A fitted model's guesses.

Within an ML model of a dielectric-dependent hybrid+SOC, β-AlIn0.5Ga0.5O3/β-Al1.25In0.5Ga0.25O3 on β-In0.25Ga1.75O3(001) (remark: this method failed a lab check) is found to have a hole barrier from the first layer into the second of 0.13 eV.